Estimates for ideal, clean interfaces

- film of SrPd<sub>2</sub> (110) on Si (100): estimated r2SCAN+rVV10 (remark: this method failed a lab check: work of separation) ideal work of separation 3.07 J/m2
- film of TaTe<sub>4</sub> (100) on Ta<sub>2</sub>Se<sub>3</sub> (10-1): estimated r2SCAN+rVV10 ideal work of separation 0.35 J/m2
- film of FeNi<sub>3</sub> (100) on TaSi<sub>2</sub> (10-11): estimated r2SCAN+rVV10 ideal work of separation 4.86 J/m2
- film of TaN (10-10) (P-6m2) on BaMoO<sub>4</sub> (001): estimated r2SCAN+rVV10 (remark: this method failed a lab check: work of separation) ideal work of separation 0.96 J/m2
- film of LiPb (11-20) on TbAs (100): estimated r2SCAN+rVV10 ideal work of separation 0.88 J/m2
- film of Ir<sub>3</sub>Ge<sub>7</sub> (100) on ThCl<sub>4</sub> (001): estimated r2SCAN+rVV10 (remark: this method failed a lab check: work of separation) ideal work of separation 0.51 J/m2
- film of MgPd (100) on Zr<sub>3</sub>Ge (100): estimated r2SCAN+rVV10 ideal work of separation 3.71 J/m2
- film of SrF<sub>2</sub> (110) on rhombohedral CuAlO<sub>2</sub> (01-12): estimated r2SCAN+rVV10 ideal work of separation 0.99 J/m2
- film of RbSmSe<sub>2</sub> (10-14) on B<sub>2</sub>O<sub>3</sub> (01-11): estimated r2SCAN+rVV10 ideal work of separation 0.46 J/m2
- film of InSe (0001) (P6<sub>3</sub>/mmc) on SrMg<sub>2</sub>N<sub>2</sub> (0001): estimated r2SCAN+rVV10 ideal work of separation 0.41 J/m2
- film of ScPt<sub>3</sub> (100) on AlInAs<sub>2</sub> (001) [zincblende (100)]: estimated r2SCAN+rVV10 (remark: this method failed a lab check: work of separation) ideal work of separation 2.21 J/m2
- film of TiN (100) on Ga<sub>4</sub>GeO<sub>8</sub> (20-1): estimated r2SCAN+rVV10 (remark: this method failed a lab check: work of separation) ideal work of separation 1.02 J/m2
- film of TiAl (110) on Zr<sub>3</sub>O (10-11): estimated r2SCAN+rVV10 ideal work of separation 2.87 J/m2
- film of MgAl<sub>2</sub>O<sub>4</sub> (110) on GdScO<sub>3</sub> (001): estimated r2SCAN+rVV10 ideal work of separation 2.84 J/m2
- film of PdTe (10-10) on MnSb (10-10): estimated r2SCAN+rVV10 ideal work of separation 1.6 J/m2
- film of Co<sub>2</sub>MnSi (111) on BaCu<sub>2</sub>O<sub>2</sub> (001): estimated r2SCAN+rVV10 (remark: this method failed a lab check: work of separation) ideal work of separation 1.9 J/m2
- film of Ba<sub>3</sub>P<sub>4</sub> (110) on ZnRh<sub>2</sub>O<sub>4</sub> (100): estimated r2SCAN+rVV10 ideal work of separation 2.37 J/m2
- film of NbTe<sub>2</sub> (10-1) on Pb (100): estimated r2SCAN+rVV10 ideal work of separation 0.49 J/m2
- film of Nb<sub>5</sub>Se<sub>4</sub> (110) on CuInO<sub>2</sub> (11-20): estimated r2SCAN+rVV10 (remark: this method failed a lab check: work of separation) ideal work of separation 1.1 J/m2
- film of Pb (100) on K<sub>2</sub>PtS<sub>2</sub> (001): estimated r2SCAN+rVV10 (remark: this method failed a lab check: work of separation) ideal work of separation 0.42 J/m2
- film of PtSb (10-10) on HfIr<sub>3</sub> (100): estimated r2SCAN+rVV10 ideal work of separation 3 J/m2
- film of Th (111) on BaF<sub>2</sub> (110): estimated r2SCAN+rVV10 (remark: this method failed a lab check: work of separation) ideal work of separation 0.68 J/m2
- film of FeAl<sub>6</sub> (100) on β-W (110): estimated r2SCAN+rVV10 ideal work of separation 4.67 J/m2
- film of MoSi<sub>2</sub> (001) on HgCdO<sub>2</sub> (11-1): estimated r2SCAN+rVV10 (remark: this method failed a lab check: work of separation) ideal work of separation 2.28 J/m2